Compound & Space group & Method & Optical anisotropy Δn \\
\hline
ZnBeO2 & I-42d & ML-HSE06 hybrid DFT & 0.022 \\
orthorhombic NbO$_4$V & Cmm2 & ML-HSE06 hybrid DFT & 0.173 \\
monoclinic Bi$_2$GeO$_{12}$S$_4$ & P2$_1$/c & ML-HSE06 hybrid DFT & 0.081 \\
tetragonal Li$_2$O$_{12}$SrV$_4$ & P4/nbm & ML-HSE06 hybrid DFT & 0.054 \\
triclinic Hf$_3$O$_{12}$PtRa$_4$ & P$\bar{1}$ & ML-r2SCAN meta-GGA & 0.019 \\
triclinic Hg$_2$O$_3$V & P$\bar{1}$ & ML-HSE06 hybrid DFT & 0.708 \\
tetragonal HoLiTe$_2$ & P$\bar{4}$2$_1$m & ML-HSE06 hybrid DFT & 0.061 \\
monoclinic CrMgO$_4$ & C2/m & ML-r2SCAN meta-GGA & 0.052 \\
trigonal LaCrTeO$_6$ & P-31c & ML-r2SCAN+U and HSE06 & 0.127 \\
orthorhombic ordered Sr$_{0.75}$Ba$_{0.25}$S & Cmmm & ML-HSE06 hybrid DFT & 0.000 \\
rhombohedral LuS$_2$Tl & R$\bar{3}$m & ML-HSE06 hybrid DFT & 0.133 \\
orthorhombic GeMnO$_{10}$Si$_2$Zn$_2$ & Pcca & ML-HSE06 hybrid DFT & 0.138 \\
monoclinic BaLi$_6$NiO$_7$Pd & C2/m & ML-r2SCAN meta-GGA & 0.162 \\
trigonal GaGeS$_3$ & P$\bar{3}$1m & ML-r2SCAN, of the electrons alone, at long wavelengths & 0.632 \\
α-GeO$_8$P$_2$Sr & - & ML-HSE06 hybrid DFT & 0.025 \\
triclinic AgO$_{12}$Po$_4$ & P1 & ML-r2SCAN+U and HSE06 & 0.372 \\
triclinic CuO$_6$Y$_3$ & P$\bar{1}$ & ML-r2SCAN meta-GGA & 0.460 \\
Na15Co4Ag5Se4O8 & P4/mmm & ML-HSE06 hybrid DFT & 0.075 \\
Cd2(MoO4)(OH)2 & C2/c & ML-HSE06 hybrid DFT & 0.057 \\
trigonal Ge$_{12}$N$_4$O$_{24}$Ra$_3$Sr$_3$ & P$\bar{3}$ & ML-HSE06 hybrid DFT & 0.020 \\
triclinic Fe$_2$O$_8$OsPbZn$_2$ & P$\bar{1}$ & ML-r2SCAN+U and HSE06 & 0.186 \\
monoclinic Ag$_2$BaGeSe$_2$Te$_2$ & C2 & ML-HSE06 hybrid DFT & 0.290 \\
hexagonal Br$_3$Nd$_3$O$_6$Te & P6$_3$/m & ML-HSE06 hybrid DFT & 0.075 \\
orthorhombic Cu$_2$F$_8$MgSr & Cmc2$_1$ & ML-HSE06 hybrid DFT & 0.031 \\